Estimates, from a fitted model

ML-estimated optical dielectric constant
Ba2GaSiN: 13.9
Zn7Ga2Te2O16: 3.65
cubic Ba0.7Ca0.3ZrO3 (space group Pm-3m, No. 221): 4.32
Mn7LaSe12: 11.3
Y2CuS4: 6.6
YZrV10O21: 7.0
Cu2SeO3: 4.89
Bi0.46Y0.54VO4: 4.82
Y(BO2)3: 3.09
Ba2EuBr7: 3.47
Fe0.74Cu0.26Cr2S4: 12.1
Sc(BO2)3: 3.17
Mg3O2 (space group R-3m): 4.53
Cd0.1Ca0.9O: 3.55
Ba7Nb6GaBO25: 4.26
Pb0.9Sr0.1O1.968 (space group P42/mnm): 6.1
Ga1.21Sb0.79Se0.3: 12.9
FeGeS2: 13.4
ScAl0.2Ga0.8S3: 5.7
Bi5SbSe9: 19.9
Nd2CdS4: 5.8
BaYb2PtO5: 5.0
Yb2Cd2Se4S: 6.7
Cu1.36Ag0.6S: 9.4
K3NaFe4O9: 3.73
Sr5Ge2Sb6: 11.8
BaHgSbSe3: 7.9
Au2Se3: 13.4
CdO8Se2Sr3: 3.45
Al0.64In0.13Ga0.1955Zn0.0345As: 8.9
BaCu3Ti4O12: 6.2
TbCoS3: 11.0